Calculated results with some random noise added

monoclinic HfO2, Sn on the Hf site adjacent to Sn on the Hf site (SnHf–SnHf) by approximate HSE06 hybrid DFT -> E_bind (Sn_Hf^× + Sn_Hf^× ⇌ (Sn_Hf–Sn_Hf)^×, energy cost of separating the pair) 0.01 eV
monoclinic ordered Hf0.5Zr0.5O2 [Pc, No. 7], Al on the Hf site adjacent to N on the O site (AlHf–NO), ordered alloy by approximate HSE06 hybrid DFT (remark: Al_Hf–N_O(+4) has rearranged away from the named sites; the host may rearrange around N_O(+5); N_O(+5) may not be converged) -> E_bind (Al_Hf′ + N_O^••••• ⇌ (Al_Hf–N_O)^••••, energy cost of separating the pair) 3.1 eV
h-BN, N-on-B antisite defect adjacent to H at an interstitial site (N_B–H_i) by approximate HSE06 hybrid DFT -> E_bind (N_B^× + H_i^• ⇌ (N_B–H_i)^•, energy cost of separating the pair) 1.47 eV
4H-SiC, C self-interstitial adjacent to the C self-interstitial (C_i–C_i) by approximate HSE06 hybrid DFT -> E_bind (C_i^× + C_i^× ⇌ (C_i–C_i)^×, energy cost of separating the pair) 5.21 eV
alpha-Al2O3, C on the Al site adjacent to a missing Al atom (CAl–VAl) by approximate HSE06 hybrid DFT (remark: C_Al–v_Al(-4) may not be converged; C_Al–v_Al(-5) may not be converged) -> (4-/5-) charge transition level above the VBM 6.6 eV
monoclinic ZrO2 [P21/c], N on O's site next to Sr on Zr's site by approximate HSE06 hybrid DFT (remark: N_O–Sr_Zr(+5) may not be converged; the host may rearrange around Sr_Zr(0)) -> E_bind (N_O^••••• + Sr_Zr^× ⇌ (N_O–Sr_Zr)^•••••, energy cost of separating the pair) 0.85 eV
β-Ga2O3 [C2/m, No. 12], interstitial Ag (Ag_i) diffusion, charge state +1 by approximate r2SCAN meta-GGA -> migration energy barrier along the [0 1 0] direction 0.39 eV
wurtzite AlN, Hf on the Al site adjacent to Hf on the Al site (HfAl–HfAl) by approximate HSE06 hybrid DFT -> (+/0) charge transition level above the VBM 4.59 eV
rhombohedral LaAlO3, N on the O site adjacent to N on the O site (NO–NO) by approximate HSE06 hybrid DFT -> (3+/2+) charge transition level above the VBM 1.56 eV
diamond-cubic Ge, N substitutional adjacent to a Si substitutional (NGe–SiGe) by approximate HSE06 hybrid DFT -> E_bind (N_Ge^• + Si_Ge^× ⇌ (N_Ge–Si_Ge)^•, energy cost of separating the pair) 0.26 eV
α-quartz SiO2 [P3_221, No. 154], P on the Si site adjacent to S on the O site (PSi–SO) by approximate HSE06 hybrid DFT -> E_bind (neutral defects, energy cost of separating the pair) 1.15 eV
InGaZnO4 [P2/m], Ga on Zn's site next to Sn on In's site, an ordered alloy by approximate HSE06 hybrid DFT -> E_bind (neutral defects, energy cost of separating the pair) -0.71 eV